Estimates, from a fitted model

# ML-estimated polycrystalline bulk modulus [GPa]; ML-estimated volume per atom [Å³]; ML-estimated thermal conductivity [W/(m K)]; ML-estimated shear modulus [GPa]; ML-estimated formation enthalpy [eV/atom]
YbB3C4O10 = 38.4, 12.78, 4.80, 22.4, -2.0
Ta₈Cl = 193, 18.03, 9.7, 72, -0.24
Ba₃MoNb₀.₉₅Sb₀.₀₅O₈.₅ = 68, 15.35, 1.16, 38.4, -2.9
Mg₀.₈₃Ni₀.₁₇Se (F-43m, #216) = 60, 21.1, 1.87, 30.2, -1.2
Na₂Se₃ (Cmc2₁, #36) = 21.6, 25.4, 0.99, 11.2, -0.77
YHO2 = 103, 11.12, 4.89, 50, -2.9
LaC₂As₂ = 54, 20.0, 8.2, 29.8, -0.24
Ca₀.₉₈Fe₀.₀₂S = 64, 23.0, 10.6, 42.3, -2.4
Be₂Ni₀.₄Pd₀.₆ = 159, 9.55, 43.0, 79, -0.40
Au₁.₉Ag₀.₁As = 106, 18.70, 13.7, 21.8, 0.04
As₈S₈.₀₂O₀.₀₈ = 10.3, 25.3, 1.60, 7.0, -0.17
RuPbO₄ = 120, 12.60, 3.08, 47.1, -1.1
Pb₂IrNd (Cmcm, #63) = 89, 24.2, 12.5, 29.9, -0.51
Ce₄PrSb₁₂ = 59, 28.5, 4.98, 32.6, -0.9
PdSn₄La₄O₁₅ = 156, 13.99, 3.57, 65, -2.7
Mo₃Sb₆.₆₁Te₀.₃₉ = 113, 22.2, 4.28, 61, -0.11
CeSi₀.₂C₀.₈ = 79, 20.2, 2.32, 39.4, -0.56
Al₂Ti₇S₁₅ = 85, 18.56, 1.54, 38.1, -1.5
Fe₂BeO₄ = 194, 9.59, 9.9, 82, -2.1
Tm₀.₉₅Ho₀.₀₅ (P6₃/mmc, #194) = 45.8, 30.2, 10.2, 29.3, -0.09
LiSi₃BO₈ = 80, 10.81, 3.12, 56, -3.0
InZnFeCo = 127, 14.19, 19.0, 50, -0.04
Cu₂Pd₃ = 173, 13.62, 92, 48.5, -0.10
LaCo4Sb12 = 92, 22.6, 3.67, 60, -0.28
V₁.₁₉Ru₀.₈₁ = 245, 13.51, 17.8, 98, -0.29
Cr2GeO4 = 133, 11.15, 3.61, 70, -2.1
Co₃CdZn₂N₃ = 152, 11.56, 8.9, 66, -0.07
MgBaO₂ = 92, 16.05, 2.77, 45.8, -3.0
Au₀.₃Rh₀.₇Te₂ = 65, 24.2, 9.5, 27.5, -0.30
SiW = 257, 13.92, 28.1, 150, -0.24
VAsO₄ = 59, 12.05, 3.31, 43.8, -1.9
SnMo₆As₈ = 140, 17.44, 4.72, 76, -0.27